Machine-learning estimates, not calculations

{"formula": "BAs", "case": "Pd atom at an interstitial site in the 0 charge state, zinc-blende", "xc": "estimated r2SCAN", "rate-limiting migration barrier [eV]": 0.99}
{"formula": "monoclinic HfO2", "sg": "P21/c", "case": "As atom occupying a Hf site beside Al in place of one Hf atom", "xc": "surrogate HSE06", "remark": "shallow levels aren't counted", "depth of the +1/0 level below the CBM [eV]": 4.95}
{"formula": "HfZrO4", "sg": "Pc", "case": "In_Zr-Ti_Hf complex, an ordered alloy", "xc": "ML-predicted HSE06", "remark": "shallow levels aren't counted", "distance of the -1/-2 level below the conduction band [eV]": 1.67}
{"formula": "4H-SiC", "sg": "P63mc", "case": "In on Si's site next to interstitial H", "xc": "surrogate HSE06", "remark": "shallow levels aren't counted", "0/-2 level, VBM-referenced [eV]": 2.55}
{"formula": "β-Si3N4", "case": "Ag_Si-Al_Si pair", "xc": "estimated HSE06", "energy lowering upon pairing, Ag_Si(+1) + Al_Si(0) → Ag_Si–Al_Si(+1) [eV]": 0.37}
{"formula": "hexagonal La2O3", "sg": "P-3m1", "case": "Sc on the La sublattice in the first coordination shell of a single O vacancy", "xc": "surrogate HSE06", "binding energy (positive if they attract) (Sc_La(-1) + v_O(-1) → Sc_La–v_O(-2)) [eV]": 0.2}
{"formula": "ZnSe", "sg": "F-43m", "case": "Br_int, q = -1, zinc-blende", "xc": "ML-predicted r2SCAN", "energy barrier for diffusion (excluding formation) [eV]": 0.94}
{"formula": "α-Al2O3", "case": "interstitial Cu next to interstitial F", "xc": "ML-predicted HSE06", "binding energy for Cu_i(+1) + F_i(-1) → Cu_i–F_i(0) [eV]": 0.82}
{"formula": "In0.5Ga0.5As, with In and Ga in alternate (001) planes (the real alloy is mostly random)", "case": "O on As's site next to S on As's site", "xc": "ML-estimated HSE06", "remark": "shallow levels aren't counted", "transition level above valence band (+2/0) [eV]": 0.5}
{"formula": "monoclinic ZrO2", "case": "Be_Zr-Y_Zr pair", "xc": "ML-estimated HSE06", "remark": "shallow levels aren't counted", "0/-1 level, VBM-referenced [eV]": 1.02}
{"formula": "Si", "case": "defect pair of a substitutional Te impurity and the vanadium interstitial", "xc": "ML-HSE06 hybrid DFT", "remark": "shallow levels aren't counted", "(+1/0) defect level above the top of the valence band [eV]": 1.05}
{"formula": "bixbyite In2O3", "case": "Y_int in the +3 charge state", "xc": "ML-predicted r2SCAN", "migration energy [eV]": 1.73}
{"formula": "tetragonal SrTiO3", "case": "B_Sr-Y_Ti complex", "xc": "ML-predicted HSE06", "binding energy for E_F pinned at the conduction band's bottom [eV]": 0.26}
{"formula": "diamond", "case": "one Ga atom in place of a host C atom next to Be substituting for C", "xc": "ML-estimated HSE06", "Fermi-level-dependent binding energy at the valence band's top [eV]": 4.82}
{"formula": "wurtzite AlN", "case": "nearest-neighbour configuration of substitutional S on the N site and an interstitial Be atom", "xc": "estimated HSE06", "remark": "shallow levels aren't counted", "charge transition level (+3/+1) below the conduction band minimum [eV]": 2.53}
{"formula": "wurtzite GaN", "sg": "P63mc", "case": "complex of substitutional N on the Ga sublattice and a K_i interstitial", "xc": "surrogate HSE06", "remark": "shallow levels aren't counted", "transition level above valence band (+3/+2) [eV]": 0.11}
{"formula": "InGaZnO4", "sg": "P2/m", "case": "P at a Ga site paired with a V_In vacancy, an ordered alloy", "xc": "estimated HSE06", "energy lowering upon pairing, P_Ga(+2) + v_In(-3) → P_Ga–v_In(-1) [eV]": 2.03}
{"formula": "germanium", "case": "nearest-neighbor pair of zinc at a germanium site and platinum in place of one germanium atom", "xc": "ML-HSE06", "energy gain upon Pt_Ge(+1) + Zn_Ge(-2) → Pt_Ge–Zn_Ge(-1) [eV]": 0.89}
{"formula": "β-Ga2O3", "case": "Mo_Ga substitution next to a nitrogen interstitial", "xc": "surrogate HSE06", "reaction energy gain for Mo_Ga(+2) + N_i(+2) → Mo_Ga–N_i(+4) [eV]": -1.24}
{"formula": "α-quartz GeO2", "case": "nearest-neighbor pair of a missing oxygen atom and bromine on the oxygen site", "xc": "surrogate HSE06", "binding energy (attraction positive) for Br_O(0) + v_O(0) → Br_O–v_O(0) [eV]": 0.78}
{"formula": "MgO", "sg": "Fm-3m", "case": "complex of a vacancy on the Mg site and the O vacancy", "xc": "estimated HSE06", "binding energy (positive if they attract) (v_Mg(0) + v_O(+2) → v_Mg–v_O(+2)) [eV]": 1.19}
{"formula": "zinc-blende ZnS", "case": "0 state of Si_Zn–V_Zn pair", "xc": "ML-r2SCAN", "migration energy [eV]": 2.14}
{"formula": "fluorite calcium fluoride", "case": "vanadium interstitial defect complexed with a tungsten atom occupying a calcium lattice site", "xc": "ML-estimated HSE06 hybrid DFT", "binding energy (positive if they attract) (between neutral defects) [eV]": 1.94}
{"formula": "quartz (SiO2)", "sg": "P3221", "case": "Al at a site normally held by Si with Ga on the O sublattice as its nearest neighbour", "xc": "surrogate HSE06", "binding energy in the neutral charge state [eV]": 3.97}
{"formula": "zinc-blende GaAs", "case": "interstitial H next to interstitial H", "xc": "ML-predicted HSE06", "reaction energy gain for H_i(-1) + H_i(+1) → H_i–H_i(0) [eV]": 1.89}